Neural-network predictions for real and hypothetical materials (not calculations)

Calculations on glassy Hf$_{13.4}$Zr$_{10.2}$Nb$_{8.3}$O$_{68.1}$ with ML-r2SCAN+rVV10 (remark: a learned potential made the glass) yield a density of 6.84 g/cm³. With ML-r2SCAN meta-GGA, we obtain for Ag$_4$LaSc$_5$ (#123) an energy of formation of -0.20 eV/atom. Calculations on As$_2$P$_6$S$_3$Se$_9$Si$_{12}$ (#136) with ML-r2SCAN meta-GGA yield a shear modulus of 12.3 GPa. With ML-r2SCAN meta-GGA, we obtain for CaKO$_4$V (#62) (remark: without LO-TO splitting) a top optical phonon of 926 cm-1. With ML-HSE06 + spin-orbit coupling, we obtain for In0.5625Ga0.4375As0.9375P0.0625/In0.75Ga0.25P on GaAs(001) (remark: this method failed a lab check) an electron barrier from the first layer into the second of 0.33 eV. Calculations on CoCr$_2$Er$_9$S$_{18}$ (#187) with ML-r2SCAN meta-GGA yield a mean electron mass of 4.3 m_e. With ML-r2SCAN+rVV10, we obtain for a neutral vacancy on the mercury sublattice in HgSe$_4$Sr$_3$ (#31) (at the Hg-rich extreme) a defect formation energy of 2.56 eV. Calculations on Ba4Ag2Mn2O2(PO3)(PO4)3 (P1) with ML-HSE06 hybrid DFT yield an estimated band gap of 2.53 eV. With ML-HSE06 + spin-orbit coupling, we obtain for the interface of InAlP (87.5% In) with In$_{0.375}$Ga$_{0.625}$As$_{0.6875}$Sb$_{0.3125}$ (substrate: InP(001)) (remark: this method failed a lab check) an electron barrier from the first layer into the second of -0.31 eV. Calculations on In(101) on Li-ended LiAlO2(101) (γ-LiAlO2 structure) with ML-r2SCAN+rVV10 (remark: this method failed a lab check) yield a work of separation of 0.51 J/m². Calculations on the interface of ZnCdS (37.5% Zn) with SiGe (81.25% Ge) (substrate: Si(001)) with ML-HSE06 + spin-orbit coupling (remark: this method failed a lab check) yield a hole barrier from the first layer into the second of -1.85 eV. With ML-r2SCAN meta-GGA, we obtain for PrIn2Co30W8Au3 (P3m1) a bulk modulus of 189 GPa.